| Crystal | Symmetry | Theory | Interband ε2 (3 eV) |
|---|---|---|---|
| monoclinic Ba4Mg4GaAs6 (barium magnesium gallium arsenide) | C2/m, monoclinic | ML-r2SCAN+rVV10 | 9.9 |
| tetragonal PdNiAuZn intermetallic | P4mm, tetragonal | ML-r2SCAN meta-GGA | 10.1 |
| cubic Dy3InC (dysprosium indium carbide) | Pm-3m, cubic | ML-r2SCAN meta-GGA | 14.8 |
| monoclinic La5Al10Cu12Au18 intermetallic | Pm, monoclinic | ML-r2SCAN meta-GGA | 11.0 |
| orthorhombic Mg2NiIn2 intermetallic | Ibam, orthorhombic | ML-r2SCAN meta-GGA | 12.1 |
| Sc2PdB | P4/mmm | ML-r2SCAN meta-GGA | 8.5 |
| monoclinic CaTa6Mg6 intermetallic | P21, monoclinic | ML-r2SCAN meta-GGA | 12.8 |
| tetragonal Rh5Mo4Zn intermetallic | P4/mmm, tetragonal | ML-r2SCAN meta-GGA | 25.0 |
| trigonal Zn2PdAl6 intermetallic | P-3m1, trigonal | ML-r2SCAN meta-GGA | 18.5 |
| Ba4O | Pm-3m | ML-r2SCAN+rVV10 | 2.93 |
| tetragonal Ni9GaSb2 (nickel gallium antimonide) | P4/mmm, tetragonal | ML-r2SCAN meta-GGA | 8.9 |
| Zr2Cu3Sn | I4/mcm | ML-r2SCAN meta-GGA | 12.7 |
| monoclinic Sn5GaAl6 intermetallic | C2/m, monoclinic | ML-r2SCAN meta-GGA | 11.0 |
| tetragonal CaIn4 intermetallic | I4/mmm, tetragonal | ML-r2SCAN meta-GGA | 16.9 |
| orthorhombic ordered CaGa1.5Al4.5 | Cmcm, orthorhombic | ML-r2SCAN meta-GGA | 18.2 |
| orthorhombic NbRh2Zn intermetallic | Cmmm, orthorhombic | ML-r2SCAN meta-GGA | 24.5 |
| orthorhombic Au8Rh2Al3 intermetallic | Cmmm, orthorhombic | ML-r2SCAN meta-GGA | 10.9 |
| SrIrIn | Pnma | ML-r2SCAN meta-GGA | 10.9 |
| tetragonal Mn6Al2Ga3Co2Ge3 | P4mm, tetragonal | ML-r2SCAN meta-GGA | 15.3 |
| orthorhombic TaMn3PS8 | Cmme, orthorhombic | ML-r2SCAN+rVV10 | 7.40 |
| VCr2Pt8 | Immm | ML-r2SCAN meta-GGA | 20.0 |
| CaPt8Ga4 | I4/mmm | ML-r2SCAN meta-GGA | 12.6 |
| tetragonal Sc3CoMo2C6 (scandium cobalt molybdenum carbide) | P4/nbm, tetragonal | ML-r2SCAN+rVV10 | 13.2 |
| Ca3In2Bi4 | C2/m | ML-r2SCAN+rVV10 | 18.9 |
| monoclinic TiSeS | P21/m, monoclinic | ML-r2SCAN+rVV10 | 5.32 |
| rhombohedral Ho16SiGe3As8S4 | R3m, rhombohedral | ML-r2SCAN meta-GGA | 8.8 |
| monoclinic MnNbS4 (manganese niobium sulfide) | C2/m, monoclinic | ML-r2SCAN+rVV10 | 6.83 |
| hexagonal SnZn3 intermetallic | P63/mmc, hexagonal | ML-r2SCAN meta-GGA | 9.8 |
| monoclinic Ba9Al2SnPtO5 | C2/m, monoclinic | ML-r2SCAN meta-GGA | 4.90 |
| Ti3NbSe8 | R-3m | ML-r2SCAN+rVV10 | 5.31 |
| monoclinic Ir3CaAs (iridium calcium arsenide) | C2/m, monoclinic | ML-r2SCAN meta-GGA | 14.8 |
| monoclinic V2CdCuS4 (vanadium cadmium copper sulfide) | P2/m, monoclinic | ML-r2SCAN+rVV10 | 7.62 |